Surrogate-model predictions for materials that may not exist (not calculations).

With ML-r2SCAN, we obtain for a-Mg$_{23}$Al$_{9.4}$Ti$_{6.4}$Si$_{3.8}$O$_{57.4}$ (remark: a learned potential made the glass) a predicted band gap E$_g$ including band-tail states of 3.46 eV. With ML-r2SCAN, we obtain for 6H-perovskite Ba$_3$ZnSb$_2$O$_9$ a hole effective mass m$_p$* of 2.28 m0.